# Output of a DFT surrogate for materials that may not exist (not calculations)

| Formula | Symmetry | System | Functional | Remark | Result |
|---|---|---|---|---|---|
| Mg2Cu/c-BN(110) interface | - | - | ML-r2SCAN with HSE06 band edges | this method failed a lab check | electron barrier 2.27 eV |
| crystalline V3Ta on amorphous Al2O3 | - | - | ML-DFT-r2SCAN | a learned potential made the glass; this method failed a lab check | effective work function 3.92 eV |
| Cmcm ScGe2(010) on top of P4_2/mnm ZnSb2O6(100) | - | - | ML-r2SCAN+rVV10 with HSE06 band edges | this method failed a lab check | electron barrier -0.62 eV |
| Ca8La4Sc2U2O23 | P-1 | - | ML-DFT-r2SCAN | - | electron effective mass 44 electron masses |
| RbFe6ReP2H18Cl5 | No. 4 | - | ML-r2SCAN+rVV10 | - | predicted band gap 0.46 eV |
| silver beryllium gallium sulfide AgBe2GaS4 | No. 31 | interchange of one Ag atom and one Be atom, charge: 0 | ML-DFT-r2SCAN | - | energy to exchange two nearby atoms 0.63 eV |
| RbGe3As3 | No. 62 | - | ML-r2SCAN+rVV10 | - | mean lattice thermal conductivity with one isotope of each element at 300 K by the Boltzmann equation in r2SCAN 2.43 W/(m K) |
| sodium rubidium niobium telluride Na2RbNbTe4 | No. 121 | - | ML-r2SCAN+rVV10 | - | electron effective mass 0.84 electron masses |
| P4/mmm K2PtCl4(111)/Pm-3m BaSnO3(110) heterojunction | - | - | ML-r2SCAN+rVV10 with HSE06 band edges | - | valence offset (film less substrate) 0.83 eV |
| Ca-doped Al at 800 K | - | - | ML-DFT-r2SCAN | - | free energy of segregation to grain boundaries -1.06 eV |
| Cs6Sr2Ca9I3Br25 | No. 38 | - | ML-G0W0 with spin-orbit coupling | - | predicted band gap 6.39 eV |
| GaAs1−xSbx (x = 0.6875)–AlxGa1−xSb (x = 0.75) heterointerface (substrate: InP(001)) | - | - | ML-HSE06 + spin-orbit coupling | this method failed a lab check | hole barrier from the first layer into the second 0.06 eV |
| crystalline Ag3Mo in contact with Al2O3, with 4.5 interfacial O atoms per nm² | - | - | ML-DFT-r2SCAN | a learned potential made the glass | unrelaxed work of separation 2.14 J/m² |
| melt-quenched amorphous iron-hydrogen (60 at.% Fe and 40 at.% H, density 1.820 g/cm³) | - | - | ML-DFT-r2SCAN | a learned potential made the glass | static dielectric constant 11.3 |
| a-Fe0.67Si0.19Ta0.14 | - | - | ML-DFT-r2SCAN | a learned potential made the glass | density 8.94 g/cm³ |
| CaScIn2Pd2 intermetallic | No. 14 | - | ML-DFT-r2SCAN | - | plasma frequency 3.34 eV |